formula  symmetry  functional  result
K2CeGeTe4  P2/m, #10  ML-HSE06  predicted band gap in the presence of spin-orbit coupling 0.90 eV
C4H8NiN2O6  P21/c, #14  ML-r2SCAN+rVV10  mean atomic volume 9.08 Å³ per atom
Ca5MnH6Se6O22  P-1, #2  ML-r2SCAN+SOC  coefficient α of the linear-in-k spin splitting in the conduction band 0.0000 eV Å
HgGe(PO4)2  C2/m, #12  ML-r2SCAN  hole DOS mass mdh 3.21 m_0